{"formula": "GeN2SiV4", "sg": "P-6m2", "xc": "ML-DFT-r2SCAN", "average linear thermal expansion coefficient at 300 K [ppm/°C]": 9.1}